Machine-learning estimates, not calculations

Task: estimate the ML-predicted r²SCAN+rVV10 result for Fm-3m LaTe(100) on P63/mmc Mg(0001).
Answer: work per unit area to separate the interface into two free surfaces 0.81 J/m²

Q: What does ML-predicted r²SCAN+rVV10 give for bcc Nb(110) on a tetragonal ZrS(001) substrate?
A: The work per unit area to separate the interface into two free surfaces is 2.46 J/m².

Task: estimate the ML-predicted r²SCAN+rVV10 result for monoclinic CoGe(001) on a monoclinic Pt6Si5(001) substrate.
Answer: work per unit area to separate the interface into two free surfaces 3.08 J/m²

Task: estimate the ML-predicted r²SCAN+rVV10 result for tetragonal CoPt(001) on a trigonal ZrSe2(0001) substrate (remark: this method failed a lab check: work of separation).
Answer: work per unit area to separate the interface into two free surfaces 1.43 J/m²

Q: What does ML-predicted r²SCAN+rVV10 give for Pm-3m VIr3(100) on F-43m BN(110) (remark: this method failed a lab check: work of separation)?
A: The work per unit area to separate the interface into two free surfaces is 3.17 J/m².

Task: estimate the ML-predicted r²SCAN+rVV10 result for tetragonal Hf2Si(101) on a hexagonal Pd2Ge(10-10) substrate.
Answer: work per unit area to separate the interface into two free surfaces 3.89 J/m²

Q: What does ML-predicted r²SCAN+rVV10 give for hexagonal YCu5(11-21) on a tetragonal CuAlS2(101) substrate (remark: this method failed a lab check: work of separation)?
A: The work per unit area to separate the interface into two free surfaces is 1.64 J/m².

Q: What does ML-predicted r²SCAN+rVV10 give for α-SeO2(100) on a rhombohedral BiI3(01-12) substrate?
A: The work per unit area to separate the interface into two free surfaces is 0.23 J/m².

Q: What does ML-predicted r²SCAN+rVV10 give for cubic YMg(110) on a trigonal HfSe2(0001) substrate (remark: this method failed a lab check: work of separation)?
A: The work per unit area to separate the interface into two free surfaces is 1.42 J/m².

Q: What does ML-predicted r²SCAN+rVV10 give for cubic LaH2(111) on a fcc Ni(100) substrate?
A: The work per unit area to separate the interface into two free surfaces is 2.83 J/m².

Task: estimate the ML-predicted r²SCAN+rVV10 result for Pm-3n Nb3Te(111) on Pm-3m TiRe(111).
Answer: work per unit area to separate the interface into two free surfaces 6.23 J/m²

Task: estimate the ML-predicted r²SCAN+rVV10 result for LaB6(111) (calcium hexaboride structure) covered by Pd(111) (remark: this method has passed no lab check, and failed one on pairs that react).
Answer: reversible work per unit area to separate the interface into two free surfaces 2.96 J/m²